formula, functional, remark, work of separation [J/m²]
bcc Ra(110)/fcc Pt(111) interface, ML-r²SCAN+rVV10, this method failed a lab check, 2.74